ML-r2SCAN+rVV10 predicts that niobium palladium germanide (Nb4Pd2Ge3) [P-3m1, no. 164] has a cohesive energy (E_coh) of 5.8 eV/atom.

ML-r2SCAN+rVV10 shifted to the HSE06 gap gives Cd3 Cl2 Te2 [Amm2, no. 38] a refractive index extrapolated to infinite wavelength of 2.3.